ML estimates for possibly hypothetical materials (not calculations):

ML-HSE06+SOC run on InGaAs (12.5% In)/In0.8125Al0.0625Ga0.125As0.25P0.75 heterojunction, (001) orientation, at the in-plane lattice constant of GaAs (remark: this method failed a lab check) finished: conduction band offset ΔEc (positive if lower in In0.125Ga0.875As) = 0.00 eV
ML-HSE06+SOC run on AlAsSb (75% Sb)/InGaAs (31.25% In) heterojunction, (001) orientation, at the in-plane lattice constant of GaSb (remark: this method failed a lab check) finished: conduction band offset ΔEc (positive if lower in AlAs0.25Sb0.75) = -1.15 eV
ML-HSE06+SOC run on Ge/AlP heterojunction, (001) orientation, at the in-plane lattice constant of GaAs (remark: this method failed a lab check) finished: conduction band offset ΔEc (positive if lower in Ge) = -0.44 eV
ML-HSE06+SOC run on InGaP (50% In)/In0.4375Al0.5Ga0.0625As heterojunction, (001) orientation, at the in-plane lattice constant of GaAs (remark: this method failed a lab check) finished: conduction band offset ΔEc (positive if lower in In0.5Ga0.5P) = -0.05 eV
ML-HSE06+SOC run on In0.5Al0.1875Ga0.3125As/Zn0.125Cd0.1875Mg0.6875Se heterojunction, (001) orientation, at the in-plane lattice constant of InP (remark: this method failed a lab check) finished: conduction band offset ΔEc (positive if lower in In0.5Al0.1875Ga0.3125As) = 0.52 eV
ML-HSE06+SOC run on GaP/Zn0.8125Mg0.1875S0.875Te0.125 heterojunction, (001) orientation, at the in-plane lattice constant of GaAs (remark: this method failed a lab check) finished: conduction band offset ΔEc (positive if lower in GaP) = 0.16 eV
ML-HSE06+SOC run on InAs/In0.0625Al0.9375As on GaAs(001) (remark: this method failed a lab check) finished: conduction band offset ΔEc (positive if lower in InAs) = 0.79 eV
ML-HSE06+SOC run on ZnCdSe (68.75% Zn)/GaAsSb (25% Sb) heterojunction, (001) orientation, at the in-plane lattice constant of GaAs (remark: this method failed a lab check) finished: conduction band offset ΔEc (positive if lower in Zn0.6875Cd0.3125Se) = 0.20 eV
ML-HSE06+SOC run on AlAs0.125P0.875/GaAs on InP(001) (remark: this method failed a lab check) finished: conduction band offset ΔEc (positive if lower in AlAs0.125P0.875) = -0.02 eV
ML-HSE06+SOC run on Al0.5625Ga0.4375As0.4375Sb0.5625/In0.6875Al0.1875Ga0.125P heterojunction, (110) orientation, at the in-plane lattice constant of InP (remark: this method failed a lab check) finished: conduction band offset ΔEc (positive if lower in Al0.5625Ga0.4375As0.4375Sb0.5625) = -0.53 eV
ML-HSE06+SOC run on InGaAs (62.5% In)/AlAsSb (81.25% Sb) heterojunction, (001) orientation, at the in-plane lattice constant of GaSb (remark: this method failed a lab check) finished: conduction band offset ΔEc (positive if lower in In0.625Ga0.375As) = 1.26 eV
ML-HSE06+SOC run on InAs/In0.4375Al0.0625Ga0.5As0.875Sb0.125 heterojunction, (110) orientation, at the in-plane lattice constant of In0.5Ga0.5As (remark: this method failed a lab check) finished: conduction band offset ΔEc (positive if lower in InAs) = 0.20 eV
ML-HSE06+SOC run on In0.25Al0.5625Ga0.1875As/AlGaAs (50% Al) heterojunction, (001) orientation, at the in-plane lattice constant of GaAs (remark: this method failed a lab check) finished: conduction band offset ΔEc (positive if lower in In0.25Al0.5625Ga0.1875As) = 0.11 eV
ML-HSE06+SOC run on Ge/GaAsSb (31.25% Sb) heterojunction, (001) orientation, at the in-plane lattice constant of GaAs (remark: this method failed a lab check) finished: conduction band offset ΔEc (positive if lower in Ge) = 0.05 eV
ML-HSE06+SOC run on In0.5Al0.1875Ga0.3125As/ZnCdSe (56.25% Zn) heterojunction, (001) orientation, at the in-plane lattice constant of InP (remark: this method failed a lab check) finished: conduction band offset ΔEc (positive if lower in In0.5Al0.1875Ga0.3125As) = 0.09 eV
ML-HSE06+SOC run on Hg0.1875Cd0.0625Mg0.75S0.875Se0.125/In0.125Al0.625Ga0.25As0.1875Sb0.8125 heterojunction, (110) orientation, at the in-plane lattice constant of Ge (remark: this method failed a lab check) finished: conduction band offset ΔEc (positive if lower in Hg0.1875Cd0.0625Mg0.75S0.875Se0.125) = 0.14 eV
ML-HSE06+SOC run on GaAs0.6875P0.3125/GaAs0.9375P0.0625 on GaAs(001) (remark: this method failed a lab check) finished: conduction band offset ΔEc (positive if lower in GaAs0.6875P0.3125) = -0.14 eV
ML-HSE06+SOC run on GaP/AlAs heterojunction, (110) orientation, at the in-plane lattice constant of GaP (remark: this method failed a lab check) finished: conduction band offset ΔEc (positive if lower in GaP) = -0.67 eV
ML-HSE06+SOC run on ZnSe/GaAsSb (50% Sb) heterojunction, (001) orientation, at the in-plane lattice constant of InP (remark: this method failed a lab check) finished: conduction band offset ΔEc (positive if lower in ZnSe) = -0.05 eV
ML-HSE06+SOC run on GaAs0.375Sb0.625/In0.375Al0.3125Ga0.3125As on AlP0.75Sb0.25(001) (remark: this method failed a lab check) finished: conduction band offset ΔEc (positive if lower in GaAs0.375Sb0.625) = -0.23 eV
ML-HSE06+SOC run on CdZnO (12.5% Cd)/MgZnO (18.75% Mg) heterojunction, (10−10) orientation, at the in-plane lattice constant of Cd0.25Zn0.75O (remark: this method failed a lab check) finished: conduction band offset ΔEc (positive if lower in Cd0.125Zn0.875O) = 0.49 eV
ML-HSE06+SOC run on InAs0.0625P0.9375/In0.875Al0.125As on InP(001) (remark: this method failed a lab check) finished: conduction band offset ΔEc (positive if lower in InAs0.0625P0.9375) = -0.26 eV
ML-HSE06+SOC run on Al0.25Ga0.75As0.6875P0.3125/AlGaAs (81.25% Al) heterojunction, (001) orientation, at the in-plane lattice constant of InP (remark: this method failed a lab check) finished: conduction band offset ΔEc (positive if lower in Al0.25Ga0.75As0.6875P0.3125) = 0.10 eV
ML-HSE06+SOC run on InGaAs (87.5% In)/InGaAs (75% In) heterojunction, (110) orientation, at the in-plane lattice constant of InP (remark: this method failed a lab check) finished: conduction band offset ΔEc (positive if lower in In0.875Ga0.125As) = 0.02 eV